Estimates, from a fitted model

ML-estimated thermal conductivity [W m⁻¹ K⁻¹]
CsGe2: 3.47
Si2Sn3Te6: 0.68
Sb0.94Nb0.06F3: 1.03
Rb3PbBr5: 0.432
LaSbTe2O: 1.19
Ca2.87Gd1.13Bi3: 1.44
SrCr3O10 [No. 14]: 1.79
Hf3Ni3P4: 6.2
CrS3P: 4.28
BaH12I2O6: 1.19
Na0.48Cr0.99Ti1.52S4: 1.48
sodium neodymium tungstate: 2.47
Br0.02As0.98: 3.99
Mg2Ge0.79Si0.21: 3.90
Eu3AsO7 [No. 225]: 3.49
Rb3Ce3Cd4Te3Se7: 0.86